orthorhombic TaSbO₄ (space group Pnna, No. 52) by ML-r2SCAN+rVV10 => hole effective mass m_h* 3.12 m0
orthorhombic In₂TaWCo₄ (space group Pmm2, No. 25) by ML-r2SCAN meta-GGA => predicted electronic band gap 0.00 eV
rhombohedral CdSnF₆ (space group R3̄, No. 148), Ge substituting for Sn (Ge_Sn), defect formation energy minimized over growth conditions by ML-r2SCAN with HSE06 band edges (remark: further charges may be stable) => energy of defect formation with the Fermi level at the gap centre -0.10 eV
orthorhombic ordered InAs₀.₂P₀.₈ (space group Cmc2₁, No. 36), (110) facet by ML-r2SCAN+rVV10 => γ_surf 0.76 J m-2
monoclinic LuVW₂O₁₀ (space group P2/c, No. 13), O vacancy (Vac_O) by ML-HSE06 hybrid DFT (remark: further charges may be stable) => (0/-) CTL above the VBM 4.15 eV
cubic Hf₁₂As₄S₁₃ (space group I4̄3m, No. 217), (110) facet by an ML model of the study of adsorption in HSE06+D4 (starting from r2SCAN's structures) => CO adsorption energy (HSE06+D4) -1.81 eV
tetragonal RbFeTe₂ (space group I4̄m2, No. 119) by ML-r2SCAN+rVV10 => isotopically pure average lattice thermal conductivity at room temperature (r2SCAN, BTE) 1.30 W m⁻¹ K⁻¹
interface of GaAs₁₋ₓPₓ (x = 0.625) with AlAs₁₋ₓPₓ (x = 0.4375) on GaP(001) by ML-HSE06+SOC (remark: this method failed a lab check) => band offset VBM(GaAs₀.₃₇₅P₀.₆₂₅) − VBM(AlAs₀.₅₆₂₅P₀.₄₃₇₅) 0.47 eV
Nb2VCr3S12 (space group P-31m) by ML-r2SCAN+rVV10 => E_f -0.98 eV per atom
monoclinic Ba₂SnPb₃Cl₂F₁₀ (space group Pc, No. 7) by ML-r2SCAN meta-GGA (remark: without LO-TO splitting) => ω_max(Γ) 413 1/cm
Pt₃Zn in contact with GaAs(110) by ML-r2SCAN meta-GGA => interface energy E_int 0.26 J m-2
hexagonal perovskite Ba₃MgSb₂O₉, Sn substituting for Sb (Sn_Sb) by ML-r2SCAN with HSE06 band edges (remark: further charges may be stable) => (0/-) CTL above the VBM 1.18 eV
Sr4AuSb2 (space group R-3m) by ML-r2SCAN+rVV10 => E_f -1.02 eV per atom
monoclinic Bi₂MnTe₄ (manganese bismuth telluride) (space group C2/m, No. 12), neutral Te vacancy (V_Te), Te-rich regime by ML-r2SCAN+rVV10 => defect formation enthalpy ΔH_f 1.74 eV
rhombohedral Cu₂MgCr₄S₈ (space group R3̄m, No. 166) by ML-r2SCAN meta-GGA => shear modulus 46.4 GPa
rhombohedral ordered InAs₀.₅P₀.₅ (space group R3m, No. 160), O substituting for P (O_P) by ML-HSE06 hybrid DFT (remark: further charges may be stable) => (+/0) CTL above the VBM 0.82 eV
Ni(111)/ML GeS by ML-r2SCAN+rVV10 => energy per unit area to separate the interface into unrelaxed slabs 2.14 J m-2
lithiowodginite (LiTa₃O₈), Li vacancy (V_Li), defect formation energy minimized over growth conditions by ML-r2SCAN with HSE06 band edges (remark: further charges may be stable) => energy of defect formation with the Fermi level at the gap centre 0.69 eV
Li2Mg2HfO5 (space group C2/m) by ML-r2SCAN meta-GGA => predicted electronic band gap 4.75 eV
orthorhombic ordered GaSb₀.₂₅As₀.₇₅ (space group Pmn2₁, No. 31), (010) facet by ML-r2SCAN+rVV10 => IP 4.91 eV
orthorhombic LaAs₃O₉ (space group Cmcm, No. 63), (111) facet by ML-r2SCAN meta-GGA => γ_surf 0.75 J m-2
Gd3AlO6 (space group P4212) by ML-r2SCAN, quasi-harmonic to first order => α_V/3 at room temperature (r2SCAN) 7.1 ppm/°C
triclinic SrCaHg₂Bi₂TeO₁₀ (space group P1̄, No. 2) by ML-r2SCAN meta-GGA => hole effective mass m_h* 2.20 m0
a-(SiO₂)₀.₆₄₂(MgO)₀.₃₀₅(Ta₂O₅)₀.₀₅₃ by an ML model of a learned potential => ρ_mass 3.05 g/cm3